## tetragonal CaRhGa (P4/nmm, no. 129)
ML-r²SCAN results
absorption of a small sphere in water (400 to 700 nm): 22.0 μm²/μm³

## orthorhombic SiAuIn₂ (Cmcm, no. 63)
ML-r²SCAN results
absorption of a small sphere in water (400 to 700 nm): 8.92 μm²/μm³

## tetragonal BaSnSe₂F (P4/nmm, no. 129)
ML-r2SCAN+rVV10 results
absorption of a small sphere in water (400 to 700 nm): 11.8 μm²/μm³

## CaIrIn2 (Cmcm)
ML-r²SCAN results
absorption of a small sphere in water (400 to 700 nm): 19.9 μm²/μm³

## monoclinic Sc₂GaIr (C2/m, no. 12)
ML-r²SCAN results
absorption of a small sphere in water (400 to 700 nm): 16.5 μm²/μm³

## ZrTa2AlC2 (P63/mmc)
ML-r²SCAN results
absorption of a small sphere in water (400 to 700 nm): 12.8 μm²/μm³

## Zn2Ir3In (P4/mmm)
ML-r²SCAN results
absorption of a small sphere in water (400 to 700 nm): 18.0 μm²/μm³

## tetragonal V₄Ta₅In (P4/mmm, no. 123)
ML-r²SCAN results
absorption of a small sphere in water (400 to 700 nm): 12.1 μm²/μm³

## hexagonal Mg₁₅In (P6̄m2, no. 187)
ML-r²SCAN results
absorption of a small sphere in water (400 to 700 nm): 4.99 μm²/μm³

## monoclinic NbPtBi (C2/m, no. 12)
ML-r²SCAN results
absorption of a small sphere in water (400 to 700 nm): 11.6 μm²/μm³

## tetragonal Sc₂TiMnAlC₁₁ (P4̄m2, no. 115)
ML-r²SCAN results
absorption of a small sphere in water (400 to 700 nm): 18.3 μm²/μm³

## CaCu6Ga2 (P4/mmm)
ML-r²SCAN results
absorption of a small sphere in water (400 to 700 nm): 25.1 μm²/μm³